We study Sm3PdO5, whose ML-estimated formation enthalpy is -3.1 eV/at..